Estimates, from a fitted model

# ML-estimated stiffness coefficient C33 [GPa]; ML-estimated coefficient of thermal conductivity [W/(m K)]
MgRuSe3 [R-3c]: 121 1.75
HoNi2B2N: 316 22.4
InSbS4: 42.5 1.54
Sr2TiSiO6: 348 6.3
HSbO3: 147 8.7
YC1.5B0.5: 249 21.9
YbNd6PO13: 230 2.08
Mg0.98Ca0.02O2Rb2: 73 1.46